Estimates, from a fitted model

Columns: ML-estimated maximum zone-centre phonon frequency [cm⁻¹]; ML-estimated enthalpy of formation [eV/atom]; ML-estimated volume per atom [Å³ per atom]; ML-estimated coefficient of linear thermal expansion [ppm/°C]
Ca0.64Cu0.36TiO3: 814 -3.03 11.09 10.1
Cs0.0875Cu0.5SiPb1.6625Se4: 476 -0.51 26.4 15.5
R-3m CsNiO2: 721 -1.30 18.77 17.5
Ia-3d Ga5Fe3S12: 427 -0.82 19.79 11.2
P4_2/mnm Fe2SeO6: 838 -1.28 10.67 8.8
NaV0.99Ta0.01Si2O6: 1056 -2.89 10.67 9.6
CdAsO4: 932 -1.44 13.46 5.3
Mn2Si2O7: 1052 -2.62 10.91 7.8